ML estimates for materials that may not exist (not first-principles results)

formula & symmetry & system & theory & remark & result \\
\hline
Fm-3m TaN(100) on F-43m NbRuSb(110), lattice match 2 & - & - & ML-r2SCAN+rVV10 with HSE06 band edges & this method failed a lab check & φBn 0.5 eV \\
C6H5K2NaO7 & P-1 & F on O's site & ML-r2SCAN+rVV10 with HSE06 band edges & further charges may be stable & (+/0) donor level above the valence band 3.1 eV \\
CdSiO3 & #1 & - & ML-r²SCAN & without LO-TO splitting & ω_max(Γ) 1055 cm⁻¹ \\
Ti2Pd3C & P63/mmc & - & ML-r²SCAN & - & enthalpy of formation -0.5 eV per atom \\